Within ML-r2SCAN, tetragonal Y3Hg2 (P4/mbm, No. 127) is found to have a C66 of 32.1 GPa.
SiNiSbRuO8 (P21/c) was studied in ML-r²SCAN+U, where its C66 equals 171.0 GPa.
Within ML-r²SCAN+rVV10, orthorhombic CrCS3 (Pnma, No. 62) is found to have a C66 of 30.7 GPa.
K3Na6Mn2I5Cl8 (P21) was studied in ML-r²SCAN+U+rVV10, where its C66 equals 9.3 GPa.
tetragonal SrAg2Si2 (P4/nmm, No. 129) was studied in ML-r2SCAN, where its C66 equals 30.4 GPa.
Within ML-r2SCAN, tetragonal TiAl4Ni4 (P4mm, No. 99) is found to have a C66 of 91.7 GPa.
orthorhombic Bi3YSe4 (Cmmm, No. 65) was studied in ML-r²SCAN+rVV10, where its C66 equals 11.1 GPa.
orthorhombic HfWN2 (Pnma, No. 62) was studied in ML-r2SCAN, where its C66 equals 193.1 GPa.